ordered CuBiTe1.5S0.5 (C2), vanadium substituting for Cu by ML-r2SCAN with HSE06 band edges (remark: further charges may be stable) → transition level above valence band (+1/0) 0.57 eV
Rb2AgTaS4 (Fddd), Va_S center by ML-HSE06 (remark: further charges may be stable) → transition level above valence band (+1/0) 1.00 eV
CaAuAlO4 (P212121), Eu_Ca center by ML-HSE06 (remark: further charges may be stable) → transition level above valence band (+1/0) 2.02 eV
Sr2ZnS3 (Pnma), Al_Zn center by ML-HSE06 (remark: further charges may be stable) → transition level above valence band (+1/0) 3.24 eV